Compound  Method  Remark  V$_{t}$ shift [V]
AlO_x-inserted amorphous SiO$_{2}$/HfO$_{2}$  ML-r2SCAN meta-GGA  a learned potential made the glass; this method failed a lab check; the HfO2 is largely crystalline  0.200
amorphous SiO2/HfO2 with an oxide layer of 75% Gd and 25% Te  ML-r2SCAN meta-GGA  a learned potential made the glass; this method failed a lab check; the HfO2 is largely crystalline  -0.466
amorphous SiO$_{2}$/HfO$_{2}$ interface modified by an oxide layer of 50 at.% Gd and 50 at.% Mo on a cation basis  ML-r2SCAN meta-GGA  a learned potential made the glass; this method failed a lab check; the HfO2 is largely crystalline  -0.275
amorphous SiO$_{2}$/HfO$_{2}$ interface modified by an oxide layer of 75 at.% La and 25 at.% V on a cation basis  ML-r2SCAN meta-GGA  a learned potential made the glass; this method failed a lab check; the HfO2 is largely crystalline  -0.502